Surrogate-model predictions (not calculations):

Crystal & Space group & Theory & Result \\
\hline
(10-10)-oriented La$_{2}$GeN surface & No. 194 & ML-r2SCAN & COOH adsorption energy (r2SCAN) -1.95 eV \\
(001)-oriented LaThGeGa$_{3}$ surface & No. 44 & ML-RPBE & RPBE-calculated oxygen adsorption energy ΔE_O* -1.66 eV \\